HfGe2 (010) on a ZrTe (10-11) substrate, fit 2 was studied in ML-r2SCAN+rVV10 (remark: this method failed a lab check), where its work of separation equals 2.66 J/m². Within an ML model of a dielectric-dependent hybrid + SOC, NaSbO3/KTaO3 on BaTiO3(001) (remark: this method failed a lab check) is found to have an electron barrier from the first layer into the second of 1.31 eV.